ML-HSE06 predicts that GdInFe2O6 (Pmn21) has an estimated E_gap of 3.55 eV.
ML-G0W0 with spin-orbit coupling gives MgHfN2 (P63/mmc) an estimated E_gap of 2.53 eV.